ML-r2SCAN+rVV10 predicts that MnK₂Se₂ (No. 38) has a Curie–Weiss θ of -543 K. ML-DFT (r2SCAN) gives YGaV2 (Cmcm) an A^U of 1.24. ML-DFT (r2SCAN) predicts that Ti₃La₆BaB₆O₂₄F₂ (No. 156) has a Debye temperature from the mean lattice vibrational frequency of 863 K. ML-r2SCAN+rVV10 gives EuHgBaSb₂ (No. 36) a volume magnetization μ0M of 0.488 T. ML-r2SCAN shifted to the HSE06 gap predicts that Cs4Ag2SbP (Amm2) has a long-wavelength refractive index of 2.58. ML-DFT (r2SCAN) predicts that Zn₄In₂Cu₃ (No. 12) has an absorptive part of the interband relative permittivity at 3 eV of 10.6. ML-r2SCAN+rVV10 with HSE06 band edges predicts that a F substitutional on Se in Sn₂La₂Li₂Se₇ (No. 165) (growth conditions giving the lowest defect formation energy) (remark: further charges may be stable) has a formation energy in the +1 charge state with the Fermi level at the valence band maximum of 0.45 eV. ML-DFT (r2SCAN) predicts that NaMg₅ (No. 12) has an absorptive part of the interband relative permittivity at 1.25 eV of 30.5.